Crystal & Space group & Case & Method & Remark & Result \\
\hline
LaAuTe2 & P-421m & neutral La vacancy, La-rich & ML-r2SCAN+rVV10 & - & ΔE$_f$ 6.17 eV \\
YSc$_3$O$_6$ (yttrium scandium oxide) & P2$_1$/m, #11 & nitrogen-for-oxygen substitution & ML-HSE06 & further charges may be stable & (0/+) defect level above the top of the valence band 1.41 eV \\